Estimated by a model fitted to DFT

Within ML-r2SCAN+rVV10, P21212 Pd7Se4(110) on Pnma Ru4Si3(001) is found to have a work of separation of 3.1 J/m².

NiAl(110) on Si-ended W5Si3(110) (W5Si3 structure) was studied in ML-r2SCAN+rVV10 (remark: this method has passed no lab check, and failed one on pairs that react), where its work of separation equals 2.8 J/m².

Within ML-r2SCAN+rVV10, hexagonal Zr(10-10) on top of orthorhombic GdAlO3(100) (remark: this method failed a lab check: work of separation) is found to have a work of separation of 2.4 J/m².

Within ML-r2SCAN+rVV10, NiAl(110) on MgAl2O4(001) (remark: this method failed a lab check: a work of adhesion's change between two substrates) is found to have a work of separation of 0.6 J/m².

Within ML-r2SCAN+rVV10, hexagonal BaNiO3(10-10) on top of cubic CsPbF3(100) is found to have a work of separation of 0.6 J/m².

Within ML-r2SCAN+rVV10, delafossite PtCoO2(0001) on top of orthorhombic RuGa2(010) (remark: this method failed a lab check: work of separation) is found to have a work of separation of 5 J/m².

cubic TiIr3(111) on top of L12 NbRh3(100) was studied in ML-r2SCAN+rVV10, where its work of separation equals 5.5 J/m².

cubic SrPd2(110) on top of cubic InSb(110) was studied in ML-r2SCAN+rVV10 (remark: this method failed a lab check: work of separation), where its work of separation equals 1.7 J/m².